* Si7H8O3S (space group P212121, #19): ML-r²SCAN+rVV10 shifted to the HSE06 gap long-wavelength Δn 0.069
* C6Cl5AsF2S2 (space group P-1): ML-r²SCAN+rVV10 shifted to the HSE06 gap long-wavelength Δn 0.44